According to ML-r²SCAN+rVV10, amorphous As48Sb26Te26 (remark: a learned potential made the glass) has a formation energy of 0.09 eV/atom.

At the ML-r²SCAN+rVV10 level, amorphous As16Ga20Te64 (remark: a learned potential made the glass) shows a formation energy of -0.09 eV/atom.